compound & space group & method & bulk modulus B [GPa] \\
\hline
CoScAl$_2$O$_6$ & R3, no. 146 & ML-DFT-r2SCAN & 236 \\
CsHgAlSe3 & P21/c & ML-r2SCAN+rVV10 & 19.0 \\